crystal & space group & system & theory & remark & result \\
\hline
amorphous Ge29As36S35 & - & - & ML-HSE06 & a learned potential made the glass & estimated gap without tail states 1.94 eV \\
AgHg2AlTe4 & Pmn21 & - & ML-r²SCAN+rVV10 & - & mean lattice thermal conductivity with one isotope of each element at 300 K by the Boltzmann equation in r2SCAN 0.47 W/(m K) \\
Ca4CdNi3P2O14 & P21/c & - & ML-r²SCAN+U & - & hole mass 5.6 m_e \\
Ni(111)/MgWO4(010) interface & - & - & ML-r²SCAN+rVV10 with HSE06 band edges & - & electron barrier 0.80 eV \\
SrAl2Ge2O8 & P21/c & vacant aluminum site & ML-r²SCAN with HSE06 band edges & further charges may be stable & transition level above valence band (0/-1) 2.34 eV \\
BiHg8Cd7S16 & C2/m & - & ML-HSE06 & - & estimated band gap 0.00 eV \\
In7Ga20PdAu4(013) slab & Immm & - & ML-r2SCAN & - & surface energy 0.60 J/m² \\
RaSr2PbTe4 & Cmmm & temperature: 300 & ML-r²SCAN+rVV10 & - & mean lattice thermal conductivity with one isotope of each element at 300 K by the Boltzmann equation in r2SCAN 1.81 W/(m K) \\
monolayer PtS2 on PdTe2 & - & - & ML-r²SCAN+rVV10 & - & unrelaxed work of separation 0.27 J/m² \\
Nb2AlB2 & P-6m2 & - & ML-r²SCAN, from the Fermi surface & - & mean plasma frequency 4.25 eV \\
ZnO & Fm-3m & selenium interstitial & an ML model of the study of a defect (r²SCAN, against HSE06's band edges) & further charges may be stable & defect's formation energy in mid-gap, under the growth that favours it 5.06 eV \\
a-Si31Ga12Se57 & - & - & an ML model of a learned potential & - & density 3.54 g/cm³ \\
BaTiB8N4O9 & R3 & - & ML-r2SCAN & - & static permittivity 7.4 \\
Be8H8Cl2O2 & P21/c & - & ML-r²SCAN+rVV10 & - & mean electron mass 1.27 electron masses \\
ScAlMo4C3 & Cmcm & - & ML-r²SCAN, quasi-harmonic to first order & - & mean linear thermal expansion at 300 K by r2SCAN 6.2 10⁻⁶/K \\
Ti(0001)/NaCl(110) interface & - & - & ML-r²SCAN+rVV10 with HSE06 band edges & - & electron barrier 1.21 eV \\
Zn3MnSe4(102) slab & I-42m & - & ML-r2SCAN & - & ionization potential 5.86 eV \\
Ti5Ge4 & R3 & - & ML-r2SCAN & - & bulk modulus 133 GPa \\
Co deposited on amorphous HfO2, with 7 interfacial O atoms per nm² & - & - & ML-r2SCAN & a learned potential made the glass & unrelaxed work of separation 2.60 J/m² \\
In3SbS4 & C2/m & - & ML-r²SCAN+rVV10 & - & shear modulus 18.5 GPa \\
orthorhombic IrGe(001)/cubic CuBr(110) interface & - & - & ML-r²SCAN+rVV10 with HSE06 band edges & this method failed a lab check & electron barrier 1.40 eV \\
amorphous 41.5ZnO–38.3WO3–9.3La2O3–10.9SiO2 (mol%) & - & - & ML-r²SCAN+rVV10 & a learned potential made the glass & Young's modulus 58 GPa \\
Ta2MnAl2Ni2Pd(010) slab & Immm & - & ML-r2SCAN & - & work function 4.64 eV \\
Nb11CoSi24 & C2 & - & ML-HSE06 & - & estimated band gap 0.00 eV \\